Estimated by a model fitted to DFT

| compound | method | W$_{sep}$ [J/m^2] |
|---|---|---|
| A15 Nb$_{3}$Te (111) grown on trigonal Co$_{2}$AlSi$_{2}$ (0001) | ML-predicted r²SCAN+rVV10 | 3.7 |